These calculated values have been blurred a little, so none is exact.

Density functional theory with approximate r2SCAN puts the dopant segregation energy (interface minus Si bulk) for beryllium substituted for germanium or silicon at the interface of Si₀.₇₅Ge₀.₂₅ grown on Si(110) (areal density 0.6 × 10¹⁴ cm⁻²) (remark: the alloy is an ordered stand-in) at about -0.3 eV.
In the approximate HSE06 description of C on Ge's site next to P on Ge's site in diamond-cubic Ge (Fd-3m), the pair binding energy ((C_Ge–P_Ge)⁺ formed from C_Ge⁰ + P_Ge⁺, > 0 is attractive) is -0.59 eV.
[approximate LDA (Quantum ESPRESSO, on a learned potential's structure)] The per-defect segregation energy for a Σ11(113) Ir grain boundary with H segregated to interstitial site 1 is -0.4 eV.
The approximate HSE06 value of the band offset shift (Ge − Si) for substitutional Pb on Ge or Si sites at the Ge/Si(001) interface (areal density 1.69 × 10¹⁴ cm⁻²) is about 0.0 eV.
If you need the VBO (AlAsO₄ − WS₂) for P3121 AlAsO4(0001) on P63/mmc WS2(0001), approximate r2SCAN+rVV10 with HSE06 band edges gives -3.83 eV.
Property: (+/3+) defect level below the bottom of the conduction band; system: a substitutional C impurity at the N site adjacent to a substitutional C impurity at the Ga site in gallium nitride (remark: the host may rearrange around C_Ga–C_N(+3)); approximate HSE06 value: about 2.6 eV.
The value we adopt for the approximate HSE06 pair binding energy ((Al_Sc–F_O)⁺ formed from Al_Sc⁰ + F_O⁺, > 0 is attractive) of a substitutional F impurity at the O site adjacent to a substitutional Al impurity at the Sc site in cubic scandium oxide (Ia3̄) is about 0.2 eV.
